Estimates for ideal, clean interfaces

Crystal; Theory; Remark; Separation work [J/m2]
Imm2 Cu2GeTe3(010) on P212121 BaSiO3(001); surrogate r2SCAN+rVV10; this method failed a lab check: work of separation; 0.33
tetragonal TiAl₃(101)/cubic InSb(100) stack; surrogate r2SCAN+rVV10; this method failed a lab check: work of separation; 1.95
W(111) [Im-3m]/hexagonal BaAl₂O₄(0001) stack; surrogate r2SCAN+rVV10; this method failed a lab check: work of separation; 1.93
I4/mmm NbPd3(001) on P63/mmc Tc(0001); surrogate r2SCAN+rVV10; -; 5.1